# Predictions of a model fitted to DFT for known or invented materials

ML-HSE06 run on scandium thiophosphate in Cmcm, no. 63, V_{Sc} (remark: further charges may be stable) finished: (+1/0) defect level above the top of the valence band = 0.89 eV
ML-HSE06 run on gallium aluminum phosphide (Ga3AlP4) in P-43m, no. 215, Si_{Al} (remark: further charges may be stable) finished: (+1/0) defect level above the top of the valence band = 2.26 eV